Surrogate-model predictions for known or invented materials:

| Compound | Theory | Remark | Estimated E_Tauc [eV] |
|---|---|---|---|
| amorphous Sn0.81Zn0.14Ga0.05O1.835 | ML-r²SCAN with HSE06's shift | a learned potential made the glass; this method failed a lab check | 2.18 |
| amorphous As50In8Te42 | ML-r²SCAN with HSE06's shift | a learned potential made the glass; this method failed a lab check | 0.71 |
| amorphous Ge0.81Al0.13Ti0.06O1.935 | ML-r²SCAN with HSE06's shift | a learned potential made the glass; this method failed a lab check | 4.82 |
| amorphous Al2O3-WO3 (33.3 mol% Al2O3, balance WO3) | ML-r²SCAN with HSE06's shift | a learned potential made the glass; this method failed a lab check | 4.32 |